Estimates from a network trained on simulations for materials that may not exist (not first-principles results).

Formula  Theory  Interface energy per unit area [J/m^2]
NbZn3 contact on CdTe(001)  ML-r²SCAN  0.9
TaB contact on ZnSe(001)  ML-r²SCAN  1.9
Y contact on AlP(001)  ML-r²SCAN  -2.0
ScGa2 contact on InAlP2(001)  ML-r²SCAN  0.0
Cu3Se2 on 4H-SiC(0001)  ML-r²SCAN  1.5
ZrNi2Ga contact on AlGaN2(10-10)  ML-r²SCAN  0.7
ZrRuSi contact on 4H-SiC(0001)  ML-r²SCAN  1.8
TiSb contact on GaAs(110)  ML-r²SCAN  0.6
Cr contact on BeTe(001)  ML-r²SCAN  2.1
Hf contact on AlGaSb2(001)  ML-r²SCAN  0.1
TaB2 contact on InGaAs2(001)  ML-r²SCAN  1.3
ScPd2Ga on SiGe(001)  ML-r²SCAN  0.5